Hg24Mg5PSe30 (C2) by ML-HSEsol -> estimated bandgap energy 0.0 eV
Bi2Sn8Ba9Sb7 (P4/nmm) by ML-hybrid DFT (HSE06) -> estimated bandgap energy 0.0 eV
Ca6Mo3TeO18 (R3) by ML-hybrid DFT (HSE06) -> estimated bandgap energy 4.5 eV
CoMgF4 (I4/mmm) by ML-hybrid DFT (HSE06) -> estimated bandgap energy 5.3 eV
Sc3Ga10Ni6O17 (P2/m) by ML-hybrid DFT (HSE06) -> estimated bandgap energy 0.0 eV
BiNa3Se3 (Pnma) by ML-hybrid DFT (HSE06) -> estimated bandgap energy 2.5 eV
AlZn9In2Sb9 (Cmc21) by ML-hybrid DFT (HSE06) -> estimated bandgap energy 0.4 eV
Ba2NiH6 (Fm-3m) by ML-hybrid DFT (HSE06) -> estimated bandgap energy 2.1 eV
LiZn2BSe4 (Pna21) by ML-hybrid DFT (HSE06) -> estimated bandgap energy 3.4 eV
C9H14N2Se7 (P21) by ML-hybrid DFT (HSE06) -> estimated bandgap energy 2.3 eV
SnZr (Pnma) by ML-hybrid DFT (HSE06) -> estimated bandgap energy 0.0 eV
Al9IrBa (P63/mmc) by ML-hybrid DFT (HSE06) -> estimated bandgap energy 0.0 eV
NbGaO2 (P-6m2) by ML-hybrid DFT (HSE06) -> estimated bandgap energy 0.0 eV
Sn2MnY6S14 (P3) by ML-DD-r2SCANH with spin-orbit coupling -> estimated bandgap energy 2.8 eV
CsPt2In (C2/c) by ML-hybrid DFT (HSE06) -> estimated bandgap energy 0.0 eV
TiUSr12Ba4O21 (P21/c) by ML-DD-r2SCANH with spin-orbit coupling -> estimated bandgap energy 5.1 eV
Rb4SiS4 (P42/nmc) by ML-hybrid DFT (HSE06) -> estimated bandgap energy 3.9 eV
MoMgNaH6 (F-43m) by ML-hybrid DFT (HSE06) -> estimated bandgap energy 4.0 eV
Mg5Te4S (P3m1) by ML-G0W0 with spin-orbit coupling -> estimated bandgap energy 3.1 eV
Si10H18N2S3 (P21) by ML-hybrid DFT (HSE06) -> estimated bandgap energy 4.2 eV
Mg2SnO4 (Cmc21) by ML-hybrid DFT (HSE06) -> estimated bandgap energy 4.4 eV
Fe2BaSi2O8 (P-3m1) by ML-hybrid DFT (HSE06) -> estimated bandgap energy 4.5 eV
Ba7Ge4Te5 (Pm) by ML-GW (G0W0@HSE06) -> estimated bandgap energy 2.0 eV
BeHBr (Cmc21) by ML-hybrid DFT (HSE06) -> estimated bandgap energy 6.0 eV